Within ML-r2SCAN+rVV10 with HSE06 band edges, a Pr2O3(0001) (P-3m1)/B6O(10-11) (R-3m) junction (remark: 4f levels left out) is found to have a valence offset (film less substrate) of -1.88 eV.
a CuI(10-10) (P6_3mc)/LaBr3(10-10) (P6_3/m) junction was studied in ML-r2SCAN+rVV10 with HSE06 band edges, where its valence offset (film less substrate) equals 2.37 eV.
Within ML-r2SCAN+rVV10 with HSE06 band edges, a BiSe2(100) (C2/m)/Te(10-10) (P3_121) junction is found to have a valence offset (film less substrate) of -0.62 eV.
Within ML-r2SCAN+rVV10 with HSE06 band edges, a NaYS2(0001) (R-3m)/CaIr2P2(0001) (P3_221) junction is found to have a valence offset (film less substrate) of -1.67 eV.